{"formula": "Tl4Zn3S5", "sg": "Pnma", "case": "(021) surface", "xc": "ML-DFT-r2SCAN", "surface energy [J/m2]": 0.25}